These calculated values have been blurred a little, so none is exact

diamond cubic Si, C_i interstitial next to interstitial O by approximate HSE06 -> +1/0 level relative to the VBM 0.18 eV
bixbyite In2O3, first-neighbour pair formed by F at an interstitial site and Mo occupying one In site by approximate HSE06 (remark: F_i can rearrange into a lower defect) -> charge-conserving binding energy for Mo_In(+1) + F_i(-1) → Mo_In–F_i(0) 0.46 eV
bulk 2H-MoS2, empty S lattice site as a nearest neighbour of the V_S defect by approximate HSE06 -> ε(0/-1) − E_V 0.86 eV
zinc-blende GaAs (F-43m), complex of a vacant Ga site and an extra, interstitial H atom by approximate HSE06 (remark: v_Ga–H_i can rearrange into a lower defect; v_Ga can rearrange into a lower defect) -> charge-conserving binding energy for v_Ga(-1) + H_i(+1) → v_Ga–H_i(0) 1.63 eV
wurtzite ZnO, Sc_Zn–V_Zn complex [-1] by approximate r2SCAN -> hopping barrier for long-range diffusion (within the (0 0 1) plane) 1.27 eV
crystalline InGaZnO4, with Ga and Zn ordered in rows, Al_Ga-N_O pair by approximate HSE06 (remark: Al_Ga–N_O(+4) has rearranged away from the named sites; Al_Ga–N_O(+4) may not be converged; N_O(+4) may not be converged) -> stabilization energy of the pair in Al_Ga(0) + N_O(+4) → Al_Ga–N_O(+4) 0.08 eV
ZnS, Cu_i with charge +1, zinc-blende by approximate r2SCAN -> migration enthalpy (in all three dimensions) 0.54 eV
YF3 (Pnma), interstitial gallium diffusion, orthorhombic, charge +1 by approximate r2SCAN -> migration enthalpy (along [0 1 0]) 0.46 eV
germanium, C substituting for Ge adjacent to the N-on-Ge substitution by approximate HSE06 -> fixed-charge binding energy (q = -2) 0.4 eV
fluorite CaF2, +4 state of Zr in interstitial configuration by approximate r2SCAN (remark: 2 of the search's elastic bands or relaxations gave no result, which could hide a lower path; In r2SCAN a form with the displaced host atom further from the guest, or the host further rearranged, lies up to 0.8 eV below the lowest compact form; The r2SCAN search in 324 sites also met a path whose top is at only about 2.4 eV; The lowest form's or the saddle's largest moves, in the smaller cell and then in HSE06, add up to over 0.8 Å, so HSE06's value is less sure) -> kinetic barrier to long-range diffusion (in all three dimensions) 2.76 eV
wurtzite GaN, Al on Ga's site next to interstitial Li by approximate HSE06 -> binding energy with pair and constituents neutral -0.01 eV
m-HfO2, In on Hf's site next to Si on Hf's site by approximate HSE06 (remark: some electrons of In_Hf–Si_Hf(-3) may be the host's own; some electrons of Si_Hf(-2) may be the host's own) -> energy lowering upon pairing, In_Hf(-1) + Si_Hf(-2) → In_Hf–Si_Hf(-3) 0.27 eV
zinc-blende ZnSe, complex of substitutional aluminum on the zinc sublattice and a nitrogen atom occupying a selenium site by approximate HSE06 -> energy released by the reaction Al_Zn(+1) + N_Se(-1) → Al_Zn–N_Se(0) 0.99 eV
hafnon, HfSiO4, nearest-neighbour configuration of Si at a site normally held by Hf and Si occupying one Hf site by approximate HSE06 -> ε(+3/+2) measured down from the conduction band edge 6.87 eV
Hf0.5Zr0.5O2 in hafnia's polar orthorhombic form, with Hf and Zr in alternate (001) planes, La_Zr-H_i pair by approximate HSE06 -> binding energy (Fermi level at mid-gap) 0.35 eV
zinc-blende ZnTe, interstitial Pd atoms, q = 0 by approximate HSE06 -> migration barrier (in all three dimensions) 0.1 eV